Approximate values from a learned model (not first-principles results):

## Eu3MgH12Ru2 (P21/c), temperature: 300
ML-DFT-r2SCAN results
average LTC at 300 K excluding isotope scattering, from r2SCAN Boltzmann transport calculations: 3.3 W/m-K

## Pb2FeNbO6 (I4mm), at 300 K
ML-r2SCAN+U results
lattice thermal conductivity without isotope scattering: 1.74 W/m-K